Surrogate-model predictions

TaB2(10-12)/BP(100) by ML-estimated r²SCAN+rVV10 (remark: this method failed a lab check: work of separation) => work of separation 3.6 J/m²
cubic TaN(100)/Pd(110) by ML-estimated r²SCAN+rVV10 => work of separation 3.2 J/m²
RuAl(110)/Sr(0001) by ML-estimated r²SCAN+rVV10 => work of separation 2.2 J/m²
ScAl3(100)/SrPd2(100) by ML-estimated r²SCAN+rVV10 => work of separation 3.3 J/m²
ScB2(10-11)/Ta(111) by ML-estimated r²SCAN+rVV10 => work of separation 3.5 J/m²
PtSn2(111)/CaCd2As2(10-11) by ML-estimated r²SCAN+rVV10 (remark: this method failed a lab check: work of separation) => work of separation 0.8 J/m²
CoAl(110) on Ta3N5(110) (pseudobrookite structure) by ML-estimated r²SCAN+rVV10 (remark: this method failed its lab check) => work of separation 1.9 J/m²
Nb2Se(100)/PtAl(111) by ML-estimated r²SCAN+rVV10 => work of separation 2.4 J/m²
HfB2(10-11)/BaPd(010) by ML-estimated r²SCAN+rVV10 => work of separation 1.8 J/m²
SnO2(110)/LaOCl(001) by ML-estimated r²SCAN+rVV10 => work of separation 0.6 J/m²
β-Co(111)/TiSe2(0001) by ML-estimated r²SCAN+rVV10 => work of separation 1.4 J/m²
FePd(101)/YGa2(11-20) by ML-estimated r²SCAN+rVV10 => work of separation 3 J/m²
P213 RhSi(100) on Pm-3m NbRh3(110) by ML-estimated r²SCAN+rVV10 => work of separation 3.8 J/m²
LaZn5(11-21)/IrO2(100) by ML-estimated r²SCAN+rVV10 => work of separation 3.6 J/m²
TaBO4(110)/ScTaO4(010) by ML-estimated r²SCAN+rVV10 => work of separation 1.3 J/m²
NiAl(110) on NbSi2(11−21) (C40 structure) by ML-estimated r²SCAN+rVV10 (remark: this method has passed no lab check, and failed one on pairs that react) => work of separation 3.1 J/m²